Estimates from a network trained on simulations for known or invented materials

the W(110)/W-terminated W₂B(001) interface was studied in ML-r²SCAN+rVV10 (remark: this method failed a lab check), where its ideal work of separation (W_sep) equals 6.4 J/m^2.
Within ML-r²SCAN+U, monoclinic SrCuMgF₆ (C2/c, No. 15) is found to have an electron effective mass of 46 mₑ.
Within ML-r²SCAN on a learned potential's paths, Ta migration by the interstitial mechanism in Rh2Ta3 (P-3m1) (path: the easiest) is found to have a migration energy barrier of 0.5 eV.
Within ML-r²SCAN+rVV10, amorphous SiAsSbTe (atomic ratio Si:As:Sb:Te = 50:7:14:29) (remark: a learned potential made the glass) is found to have a Young modulus of 40 GPa.